# Values estimated by a neural network for possibly hypothetical materials

We ran ML-r2SCAN on Mg2BeZn2O5 (P42/mmc) and found that its static dielectric constant is 9.2.
When SnHf3O8 (P1, no. 1) is calculated with ML-r2SCAN, the static dielectric constant is 18.9.
When Rb5Ra2V2IO13 (C2/m) is calculated with ML-r2SCAN, the static dielectric constant is 10.9.
When Ti3In2Ge2O13 (P312, no. 149) is calculated with ML-r2SCAN, the static dielectric constant is 25.3.
When PbCa2O4 (I4/mmm, no. 139) is calculated with ML-r2SCAN, the static dielectric constant is 37.7.
We ran ML-r2SCAN on SiP4 (P21/c) and found that its static dielectric constant is 10.2.
When BaSiGeO5 (C2/c, no. 15) is calculated with ML-r2SCAN, the static dielectric constant is 11.4.
We ran ML-r²SCAN and r²SCAN+rVV10 on GaAgS2 (P21/c, no. 14) and found that its static dielectric constant is 9.6.
When MgSe (P63/mmc) is calculated with ML-r2SCAN, the static dielectric constant is 14.6.
We ran ML-r2SCAN on Ba5As2O2 (P4/mmm) and found that its static dielectric constant is 54.3.
We ran ML-r2SCAN on ScTa8Sb7O32 (P-1) and found that its static dielectric constant is 45.6.
When Nb3SbAs6O24 (R3, no. 146) is calculated with ML-r2SCAN, the static dielectric constant is 16.6.
When Mo2P2O7 (C2/c, no. 15) is calculated with ML-r2SCAN, the static dielectric constant is 7.0.
When ZnRaOSe (Cmcm, no. 63) is calculated with ML-r2SCAN, the static dielectric constant is 17.0.
When ZnP2 (P21/c, no. 14) is calculated with ML-r2SCAN, the static dielectric constant is 9.8.
We ran ML-r²SCAN and r²SCAN+rVV10 on In2CuKS4 (R3m, no. 160) and found that its static dielectric constant is 13.5.
When ZrGe11N16 (Pm, no. 6) is calculated with ML-r2SCAN, the static dielectric constant is 10.7.
When Al4Sr11BaO16F4 (P422, no. 89) is calculated with ML-r2SCAN, the static dielectric constant is 15.7.
We ran ML-r²SCANh on FeInN2 (I-42d, no. 122) and found that its static dielectric constant is 15.1.
We ran ML-r²SCAN and HSE06 on Hf2V2O8(SO4) (Cc) and found that its static dielectric constant is 10.5.
When Gd3La13O24 (R-3, no. 148) is calculated with ML-r²SCAN+U and HSE06, the static dielectric constant is 16.9.
When VAlSr2O5 (Ima2, no. 46) is calculated with ML-r²SCAN+U and HSE06, the static dielectric constant is 13.1.
When harmunite (Fe2CaO4) is calculated with ML-r2SCAN, the static dielectric constant is 22.1.
When KLiY2S4 (P1) is calculated with ML-r²SCANh, the static dielectric constant is 12.3.